Estimated by a model fitted to DFT

ceria (CeO2), Sn on Ce's site next to interstitial F | ML-HSE06 (remark: shallow levels aren't counted) | transition level above valence band (-1/-2): 3.4 eV
orthorhombic Si2N2O, substitutional Ge on the Si sublattice paired with a vacancy on the O site | surrogate HSE06 (remark: shallow levels aren't counted) | transition level above valence band (+2/0): 0.87 eV